InZn7ScMg3Sr6O19 (R3m, rhombohedral), at a temperature of 300 K by ML-DFT-r2SCAN → kL (no isotope scattering) 3 W/m·K
In3Er4Ge4 (C2/m, monoclinic) by ML-DFT-r2SCAN → plasma frequency ωp 3.1 eV
crystalline IrRu on top of a-HfSiO4 by ML-DFT-r2SCAN (remark: a learned potential made the glass; this method failed a lab check) → EWF 5.1 eV
amorphous As20Ga6S65Se9 by an ML model of a learned potential → dens. 2.9 g/cm³
Ba2GeTe4 (P21/m), (001) surface by ML-r2SCAN+rVV10 → E_surf 0.4 J/m^2
amorphous Fe–Zr–B (55 at.% Fe, 17 at.% Zr and 28 at.% B) by ML-DFT-r2SCAN (remark: a learned potential made the glass) → ΔEf -0.1 eV atom⁻¹
Ga2TaC4N9 (P-1, triclinic), N on the Ga site by ML-r2SCAN with HSE06 band edges (remark: further charges may be stable) → (0/-) CTL above the VBM 1.6 eV
NiAl2PbO6 (R3, rhombohedral) by ML-DFT-r2SCAN → electron band mass 0.4 m₀
P42/mnm GeO2(100) on Fd-3m MgAl2O4(100) by ML-r2SCAN+rVV10 with HSE06 band edges → VBO (GeO2 − MgAl2O4) 0.3 eV
InLaN2 (Pc, monoclinic) by ML-DFT-HSE06 → estimated band-gap energy 2.1 eV
ZnSr7Ba24O32 (11-20) (R3m, rhombohedral) by ML-DFT-r2SCAN → E_surf 0.6 J/m^2
MoSc14O24 (P1, triclinic), Mo on the Sc site by an ML model of the study of a defect (r2SCAN, against HSE06's band edges) (remark: further charges may be stable) → defect formation energy E_f (EF at midgap, most favorable chemical potentials) -2.0 eV
Bi2Se3 monolayer/Pd(111) interface by ML-r2SCAN+rVV10 → Wad (unrelaxed) 1.6 J/m^2
Ni3Zr (R-3m, rhombohedral) by ML-DFT-PBEsol → modulus of rigidity 86 GPa
Pm-3m ScPt3(111) on R-3m Bi(0001) by ML-r2SCAN+rVV10 (remark: this method failed a lab check) → W_sep 1.6 J/m^2
C7H7BrSr2S (P-1) by ML-r2SCAN+rVV10 → electron band mass 2.2 m₀
Ir(110)/Na3OCl(100) interface by ML-r2SCAN+rVV10 (remark: this method failed a lab check) → W_sep 2.0 J/m^2
Na4NiN6S12 (R-3, rhombohedral) by ML-DFT-r2SCAN → high-frequency dielectric constant 4.4
Ga3Pb2O6I (P2/c, monoclinic), at a temperature of 300 K by ML-DFT-r2SCAN → kL (no isotope scattering) 1.2 W/m·K
LaYO3(100) on a WS2(0001) substrate, coincidence cell 2 by ML-r2SCAN+rVV10 with HSE06 band edges → VBO (LaYO3 − WS2) -1.1 eV
Rb8RuO6 (R-3) by ML-DFT-HSE06 → high-frequency dielectric constant 3.3
Zr in Au at 550 K by ML-DFT-r2SCAN → free energy of grain boundary segregation -0.2 eV
Y2MgSi2 (P4/mbm), (100) surface by ML-DFT-PBEsol → WF 3.8 eV
PdMg2LaSi (I4mm, tetragonal) by ML-DFT-r2SCAN → ΔEf -0.6 eV atom⁻¹
Cu3Au(111) on In2O3(110) (bixbyite structure) by ML-r2SCAN+rVV10 (remark: this method failed a lab check) → W_sep 1.5 J/m^2
Ga4Cd4S9O (C2, monoclinic), temperature: 300 by ML-r2SCAN+rVV10 → lattice contribution to the thermal conductivity at room temperature (directional average, single isotope per element, r2SCAN + BTE) 4 W/m·K
AlV on top of a-Al2O3, with 7 interfacial O atoms per nm² by ML-DFT-r2SCAN (remark: a learned potential made the glass) → W_sep (unrelaxed) 2.1 J/m^2
polar Dion–Jacobson phase Nb2NdCsO7 by ML-DFT-r2SCAN → modulus of rigidity 40 GPa
GdTi14Ge16TaO48 (R3) by ML-r2SCAN+U → modulus of rigidity 25 GPa
LaZr4Se8 (R-3m) by ML-DFT-r2SCAN → bulk modulus K 48 GPa
Rh2SnSc2La (0001) (P-62c, hexagonal) by ML-DFT-r2SCAN → E_surf 1.2 J/m^2
MgCd3Se4 (P-43m), Ce on Cd's site by ML-DD-RSH-CAM (remark: further charges may be stable) → (+/0) CTL above the VBM 2.5 eV